Surrogate-model predictions

[ML-r²SCAN+rVV10] TiTc(100) [Pm-3m]/SrZnO2(001) [Pnma] stack (remark: this method failed a lab check: work of separation): work of separation per unit area = 2.01 J/m^2
[ML-r²SCAN+rVV10] SiO2(01-11) [P3221]/BiTaO4(110) [Pnna] stack: work of separation per unit area = 1.84 J/m^2
[ML-r²SCAN+rVV10] Pm-3m HfIr3(100) on Fm-3m Al(110): work of separation per unit area = 6.07 J/m^2
[ML-r²SCAN+rVV10] C2 BaTi2O5(10-1) on R-3m RbYS2(10-14): work of separation per unit area = 1.16 J/m^2
[ML-r²SCAN+rVV10] P6222 NbSi2(0001) on Im-3m Cr(111): work of separation per unit area = 3.86 J/m^2
[ML-r²SCAN+rVV10] Ge(110) [Fd-3m]/La2Si2O7(011) [P21/c] stack: work of separation per unit area = 0.6 J/m^2
[ML-r²SCAN+rVV10] Cs2PbCl6(111) [Fm-3m]/Sb2Te3(0001) [R-3m] stack: work of separation per unit area = 0.24 J/m^2
[ML-r²SCAN+rVV10] YZn(110) [Pm-3m]/Zn(0001) [P63/mmc] stack: work of separation per unit area = 2.11 J/m^2
[ML-r²SCAN+rVV10] Pt2Si3(0001) [P63/mmc]/Bi2Te3(0001) [R-3m] stack (remark: this method failed a lab check: work of separation): work of separation per unit area = 0.99 J/m^2
[ML-r²SCAN+rVV10] KNiF3(100) [Pm-3m]/CaCl2(010) [Pnnm] stack: work of separation per unit area = 0.65 J/m^2
[ML-r²SCAN+rVV10] Y-terminated YB2(11−21) with a CuPd(110) overlayer (remark: this method has passed no lab check, and failed one on pairs that react): interface separation energy = 2.91 J/m^2
[ML-r²SCAN+rVV10] Fm-3m Li3Sb(111) on Fm-3m PbTe(111): work of separation per unit area = 0.99 J/m^2
[ML-r²SCAN+rVV10] CaSnO3(001) with a Sc(0001) overlayer (remark: this method failed a lab check: a work of adhesion's change between two substrates): interface separation energy = 5.09 J/m^2
[ML-r²SCAN+rVV10] I4/mmm Pa(110) on Fm-3m PaAs(100): work of separation per unit area = 2.73 J/m^2
[ML-r²SCAN+rVV10] ZrTe2(0001) [P-3m1]/Ga2AsP(100) [P-4m2] [zincblende (110)] stack (remark: this method failed a lab check: work of separation): work of separation per unit area = 0.25 J/m^2
[ML-r²SCAN+rVV10] PdSb2(111) [Pa-3]/Cu3Au(111) [Pm-3m] stack: work of separation per unit area = 2.27 J/m^2
[ML-r²SCAN+rVV10] PrHg(110) [Pm-3m]/Ta2C(0001) [P-3m1] stack: work of separation per unit area = 2.84 J/m^2
[ML-r²SCAN+rVV10] MoO2(−101) with a CoAl(110) overlayer (remark: this method has passed no lab check, and failed one on pairs that react): interface separation energy = 2.14 J/m^2
[ML-r²SCAN+rVV10] Pr2O3(0001) [P-3m1]/Bi4O7(010) [P-1] stack: work of separation per unit area = 1.26 J/m^2
[ML-r²SCAN+rVV10] Fm-3m HoTe(100) on Pnma BaH2(001) (remark: this method failed a lab check: work of separation): work of separation per unit area = 0.73 J/m^2
[ML-r²SCAN+rVV10] Ir(100) [Fm-3m]/YB12(111) [Fm-3m] stack: work of separation per unit area = 5.83 J/m^2
[ML-r²SCAN+rVV10] Hf3Si2(110) [P4/mbm]/SrTl(110) [Pm-3m] stack: work of separation per unit area = 2.35 J/m^2
[ML-r²SCAN+rVV10] Dy(0001) [P63/mmc]/Sc3InN(100) [Pm-3m] stack: work of separation per unit area = 2.24 J/m^2
[ML-r²SCAN+rVV10] HfZrO4(101) [P-1] [baddeleyite (-101)]/SrF2(110) [Fm-3m] stack: work of separation per unit area = 1.35 J/m^2
[ML-r²SCAN+rVV10] Ti(0001) [P63/mmc]/YGe(010) [Cmcm] stack: work of separation per unit area = 3.19 J/m^2
[ML-r²SCAN+rVV10] Ta(110) [Im-3m]/AlF3(11-20) [R-3c] stack (remark: this method failed a lab check: work of separation): work of separation per unit area = 0.79 J/m^2
[ML-r²SCAN+rVV10] Ti2GaC(10-10) [P63/mmc]/BaZnOS(110) [Cmcm] stack (remark: this method failed a lab check: work of separation): work of separation per unit area = 2.48 J/m^2
[ML-r²SCAN+rVV10] Ni2Si(101) [Pnma]/Pd(110) [Fm-3m] stack: work of separation per unit area = 4.17 J/m^2
[ML-r²SCAN+rVV10] P-3m1 TiSe2(0001) on Pm-3m Ti3InN(100): work of separation per unit area = 1.75 J/m^2
[ML-r²SCAN+rVV10] P63/mmc Ti(10-10) on Pm-3m PaIr3(100): work of separation per unit area = 6.43 J/m^2
[ML-r²SCAN+rVV10] Re(0001) on WO2(111) (tugarinovite structure) (remark: this method has passed no lab check, and failed one on pairs that react): interface separation energy = 2.82 J/m^2
[ML-r²SCAN+rVV10] ZrTe(10-11) [P-6m2]/Ca2Nb2O7(110) [Fd-3m] stack (remark: this method failed a lab check: work of separation): work of separation per unit area = 1.28 J/m^2